formula & space group & system & theory & remark & transition level above valence band (0/-1) [eV] \\
\hline
CsNi₂S₃ & P-3m1 & vacancy on the sulfur sublattice & ML-r2SCAN with HSE06 band edges & further charges may be stable & 1.41 \\